Predictions of a model fitted to DFT for possibly hypothetical materials (not first-principles results)

When Ca0.5Pb0.5TiO3/LaGaO3 on LaAl0.75Sc0.25O3(001) is calculated with an ML model of a dielectric-dependent hybrid with spin–orbit coupling (remark: this method failed a lab check), the hole barrier from the first layer into the second is 1.6 eV.

When W11O13 (space group P4/mmm) is calculated with ML-r2SCAN meta-GGA, the bulk modulus is 257 GPa.